Formula	Space group	Case	Method	Remark	Charge-state transition level (1+/0) referenced to the VBM [eV]
ordered CdGeAs0.5P1.5	P2_1, no. 4	Vac_Cd defect	ML-r2SCAN with HSE06 band edges	further charges may be stable	0.20